the β-Ga1.75In0.25O3/β-AlGaO3 heterojunction, coherently strained to (−201)-oriented β-Al0.25Ga1.75O3 was studied in an ML model of a dielectric-dependent hybrid with spin–orbit coupling (remark: this method failed a lab check), where its hole barrier from the first layer into the second equals 0.33 eV.

Within an ML model of a dielectric-dependent hybrid with spin–orbit coupling, the Bi0.5La0.5ScO3/YLuO3 heterojunction, coherently strained to (001)-oriented LaAl0.25Sc0.75O3 (remark: this method failed a lab check) is found to have a hole barrier from the first layer into the second of 0.30 eV.

NaTa0.75Sb0.25O3/CaSnO3 on BaSnO3(001) was studied in an ML model of a dielectric-dependent hybrid with spin–orbit coupling (remark: this method failed a lab check), where its hole barrier from the first layer into the second equals 0.50 eV.

the LaScO3/BaTiO3 heterojunction, coherently strained to (001)-oriented YInO3 was studied in an ML model of a dielectric-dependent hybrid with spin–orbit coupling (remark: this method failed a lab check), where its hole barrier from the first layer into the second equals -0.32 eV.

the Pb0.5Ba0.5ZrO3/LaGaO3 heterojunction, coherently strained to (001)-oriented PrScO3 was studied in an ML model of a dielectric-dependent hybrid with spin–orbit coupling (remark: this method failed a lab check), where its hole barrier from the first layer into the second equals 0.60 eV.

Within an ML model of a dielectric-dependent hybrid with spin–orbit coupling, the CaZrO3/KTaO3 heterojunction, coherently strained to (001)-oriented LaAl0.75In0.25O3 (remark: this method failed a lab check) is found to have a hole barrier from the first layer into the second of -0.08 eV.

the β-In0.5Al0.5GaO3/β-Ga1.25Al0.75O3 heterojunction, coherently strained to (−201)-oriented β-Ga2O3 was studied in an ML model of a dielectric-dependent hybrid with spin–orbit coupling (remark: this method failed a lab check), where its hole barrier from the first layer into the second equals 0.51 eV.

NaSbO3/Ba0.5Sr0.5TiO3 on LaGaO3(001) was studied in an ML model of a dielectric-dependent hybrid with spin–orbit coupling (remark: this method failed a lab check), where its hole barrier from the first layer into the second equals -1.18 eV.

PbTiO3/BiGaO3 on KNbO3(001) was studied in an ML model of a dielectric-dependent hybrid with spin–orbit coupling (remark: this method failed a lab check), where its hole barrier from the first layer into the second equals 0.18 eV.

the β-Ga1.5In0.5O3/β-Ga1.5Al0.5O3 heterojunction, coherently strained to (−201)-oriented β-Al1.25In0.5Ga0.25O3 was studied in an ML model of a dielectric-dependent hybrid with spin–orbit coupling (remark: this method failed a lab check), where its hole barrier from the first layer into the second equals 0.27 eV.

Within an ML model of a dielectric-dependent hybrid with spin–orbit coupling, the Ag0.5K0.5NbO3/KNbO3 heterojunction, coherently strained to (001)-oriented AgNbO3 (remark: this method failed a lab check) is found to have a hole barrier from the first layer into the second of 0.41 eV.

the β-Al0.5In0.25Ga1.25O3/β-Al1.25In0.5Ga0.25O3 heterojunction, coherently strained to (010)-oriented β-Al1.25Ga0.75O3 was studied in an ML model of a dielectric-dependent hybrid with spin–orbit coupling (remark: this method failed a lab check), where its hole barrier from the first layer into the second equals 0.24 eV.

the BiLu0.25Al0.75O3/KNb0.75Ta0.25O3 heterojunction, coherently strained to (001)-oriented SrTiO3 was studied in an ML model of a dielectric-dependent hybrid with spin–orbit coupling (remark: this method failed a lab check), where its hole barrier from the first layer into the second equals 0.56 eV.

the SrHfO3/Sr0.5Ba0.5HfO3 heterojunction, coherently strained to (001)-oriented SrHf0.75Ti0.25O3 was studied in an ML model of a dielectric-dependent hybrid with spin–orbit coupling (remark: this method failed a lab check), where its hole barrier from the first layer into the second equals -0.01 eV.

Within an ML model of a dielectric-dependent hybrid with spin–orbit coupling, the PbSn0.5Hf0.5O3/Ba0.5Sr0.5Sn0.25Ti0.75O3 heterojunction, coherently strained to (001)-oriented NdScO3 (remark: this method failed a lab check) is found to have a hole barrier from the first layer into the second of 0.60 eV.

Within an ML model of a dielectric-dependent hybrid with spin–orbit coupling, the β-Al0.75In0.5Ga0.75O3/β-Ga2O3 heterojunction, coherently strained to (010)-oriented β-AlGaO3 (remark: this method failed a lab check) is found to have a hole barrier from the first layer into the second of 0.13 eV.